Output of a DFT surrogate:

| Crystal | Space group | System | Functional | Remark | Result |
|---|---|---|---|---|---|
| trigonal O₃Y₂ | P-3m1, No. 164 | Y-on-O antisite defect (Y(O)), at the chemical potential limit most favorable to the defect | ML-r2SCAN with HSE06 band edges | further charges may be stable | formation energy ΔE_f with the Fermi level at the center of the bandgap 1.29 eV |
| hexagonal LaNb₃S₆ | P6₃22, No. 182 | paired S-on-La and La-on-S antisites, charge: 0 | ML-r2SCAN meta-GGA | - | swap energy ΔE_swap for two nearby atoms 7.54 eV |
| GaP3O9 | P21/c | - | ML-r2SCAN, quasi-harmonic to first order | - | average linear CTE at 300 K (r2SCAN) 6.8 ×10⁻⁶ K⁻¹ |
| rhombohedral AsF₆Rb | R-3, No. 148 | (01-18) facet | ML-r2SCAN+rVV10 | - | ionisation energy 9.84 eV |
| monoclinic KS₈V₅ | Cm, No. 8 | - | ML-r2SCAN meta-GGA | without LO-TO splitting | top zone-centre optical mode 399 cm⁻¹ |
| tetragonal Ca₂₃Mg₈Se₃₂Sr | P-42m, No. 111 | - | ML-HSEsol | - | predicted band gap 3.18 eV |
| PdTe on a H-terminated diamond(110) substrate | - | - | ML-r2SCAN with HSE06 band edges | this method failed a lab check | n-type Schottky barrier height 4.91 eV |
| Ba4Nb2O9 | P321 | temperature: 300 | ML-r2SCAN meta-GGA | - | mean κ_lat at 300 K with no phonon–isotope scattering (r2SCAN phonon BTE) 1.22 W/(m·K) |
| orthorhombic AuRu₅Zr₆ | Immm, No. 71 | (1 0 0) facet | ML-r2SCAN meta-GGA | - | work function 4.12 eV |
| tetragonal IrMn₂ | I4/mcm, No. 140 | (1 1 0) facet | ML-RPBE | - | CH₃ adsorption energy using the revised PBE functional of Hammer, Hansen and Nørskov 0.54 eV |
| P-3m1 La₂O₂S(0001) with a P2₁2₁2₁ BaSiO₃(001) overlayer | - | - | ML-r2SCAN+rVV10 with HSE06 band edges | - | VBO (BaSiO₃ relative to La₂O₂S) -1.64 eV |
| trigonal ordered Sn₂.₅Ge₀.₅Se₂ | P31m, No. 157 | (0001) facet | ML-r2SCAN meta-GGA | - | surface energy γ 0.13 J/m^2 |
| a-Ge₀.₅₈Al₀.₄₂Ox | - | - | ML-r2SCAN meta-GGA | a learned potential made the glass | static k value 7.7 |
| a-Ge–Si–Sb–Se (21 at.% Ge, 19 at.% Si, 5 at.% Sb and 55 at.% Se) | - | - | ML-r2SCAN meta-GGA | a learned potential made the glass | static k value 11.6 |
| Fd-3m ZrMo₂(111) deposited on P2₁/c Pb₂O₃(10-2) | - | - | ML-r2SCAN+rVV10 with HSE06 band edges | this method failed a lab check | n-type Schottky barrier height 0.28 eV |
| orthorhombic AgAlS₇Sn₂ | Imma, No. 74 | - | ML-r2SCAN meta-GGA | without LO-TO splitting | top zone-centre optical mode 420 cm⁻¹ |